Output of a DFT surrogate for real and hypothetical materials (not first-principles results)

1. triclinic Ca7V3N9 (No. 2): ML-r2SCAN electronic permittivity 6.96
2. tetragonal La2Ag2Mn (No. 127), neutral vacant manganese site, Mn-rich: ML-r2SCAN defect formation energy 0.54 eV